# ML estimates for real and hypothetical materials (not simulated directly)

ML-r²SCAN gives Hf and B on each other's sites in rhombohedral Hf7B10N2 (#166) (charge: 0) an energy to exchange two nearby atoms of 8.13 eV.
ML-r2SCAN+U gives trigonal Pt2ScKO6 (#162) a shear modulus of 29.4 GPa.
ML-r²SCAN gives a (11-20) slab of rhombohedral W2Ti5 (#166) a work function of 4.45 eV.
ML-r²SCAN predicts that NbRh on top of H-terminated diamond(110) has an interface energy of 1.24 J/m².
ML-r²SCAN predicts that rhombohedral K2GeN6H12 (#148) has a mean electron mass of 0.48 m_e.
ML-r2SCAN+rVV10 gives WSe2(0001) [P63/mmc] with a RbTmO2(10-14) [R-3m] overlayer (remark: this method failed a lab check) a work of separation of 0.37 J/m².
ML-r²SCAN gives amorphous Zr53Ge30P11Si6 (remark: a learned potential made the glass; the modulus is about 15% above a fully relaxed glass's) a Young's modulus of 123 GPa.
ML-r2SCAN with HSE06 band edges gives oxygen-site fluorine (F_O) in tetragonal TiMg2O4 (#91) (at the allowed chemical potentials that minimize its formation energy) (remark: further charges may be stable) a formation energy with Fermi level in mid gap of -1.13 eV.